| compound | functional | γ_int [J/m2] |
|---|---|---|
| ErPt3 on an InGaP2 (001) substrate | ML-DFT (r2SCAN) | 0.12 |
| HfGa2 on a Ge (110) substrate | ML-DFT (r2SCAN) | 0.88 |
| YSn3 on a ZnO (0001) substrate | ML-DFT (r2SCAN) | -2.08 |
| HfNi2Si2 on a Ge (110) substrate | ML-DFT (r2SCAN) | 1.21 |
| HfB2 on an AlP (110) substrate | ML-DFT (r2SCAN) | 1.87 |
| HfMo2 on a 3C-SiC (110) substrate | ML-DFT (r2SCAN) | 1.81 |
| PtBi2 on BAs(110) | ML-DFT (r2SCAN) | 1.27 |
| Ti3Au on an AlGaN2 (0001) substrate | ML-DFT (r2SCAN) | -0.60 |
| TiGa3 on a 6H-SiC (000-1) substrate | ML-DFT (r2SCAN) | 1.51 |
| RhSn on a ZnTe (001) substrate | ML-DFT (r2SCAN) | 0.95 |
| Zr2Cu on CdSe(000-1) | ML-DFT (r2SCAN) | -0.81 |
| Nb3In on an AlN (000-1) substrate | ML-DFT (r2SCAN) | 1.97 |